# A fitted model's guesses for real and hypothetical materials (not simulated directly)

[ML-r²SCAN+rVV10] Pt (001)/ZnO (10−10) (remark: this method failed a lab check): work of adhesion (at most twice the metal's surface energy) = 1.93 J/m²
[ML-r²SCAN+rVV10] Ta (110)/Y2SiO5 (−111) (remark: this method failed a lab check): work of adhesion (at most twice the metal's surface energy) = 1.65 J/m²
[ML-r²SCAN+rVV10] Zr (0001)/Al-ended V2AlC (0001) (remark: this method failed a lab check): work of adhesion (at most twice the metal's surface energy) = 3.68 J/m²
[ML-r²SCAN+rVV10] CuPd (110)/YAlO3 (001) (remark: this method failed a lab check): work of adhesion (at most twice the metal's surface energy) = 1.48 J/m²